Task: estimate the ML-r2SCAN with spin–orbit coupling result for ZnRhTlH6 in No. 149.
Answer: spin-orbit-induced spin splitting in the conduction band 34.0 meV

Q: What does ML-r²SCAN give for ordered Sc4ZnTe0.5Se2S0.5 in No. 10?
A: The CIELAB lightness L* is 69.3.

Task: estimate the ML-HSE result for Ti8Ge7MoO32 in No. 64.
Answer: magnetization M 0.004 μB/atom

Task: estimate the ML-r²SCAN result for TiTa5 in No. 65.
Answer: second-order elastic constant C11 253 GPa

Q: What does ML-r²SCAN give for Ag5PF2 in No. 8?
A: The second-order elastic constant C66 is 11.5 GPa.

Task: estimate the ML-r²SCAN result for Sn2InY in No. 123.
Answer: Im ε_inter at ħω = 3 eV 12.6

Q: What does ML-r²SCAN give for EuTa2Al8 in Pbam?
A: The average speed of sound is 3.96 km/s.

Q: What does ML-r2SCAN shifted to the HSE06 gap give for NbO2F (niobium dioxide fluoride) in No. 229?
A: The predicted optical absorption onset relative to E_g is 0.420 eV.

Q: What does ML-HSE give for Sc2KCs2Cl9 in No. 150?
A: The predicted smallest direct gap including spin–orbit coupling (SOC) is 5.31 eV.

Q: What does ML-r²SCAN give for AgIn3Sn in Fmmm?
A: The mean atomic volume is 24.8 A^3/atom.

Q: What does ML-r2SCAN+rVV10 with HSE06 band edges give for the KHoS2(10-11)/cubic GeTe(100) heterointerface (remark: 4f levels left out)?
A: The conduction band lineup (KHoS2 measured from GeTe) is 0.79 eV.

Q: What does ML-r²SCAN give for Zn9Pd2Ca3 in No. 71?
A: The Im ε_inter at ħω = 3 eV is 6.45.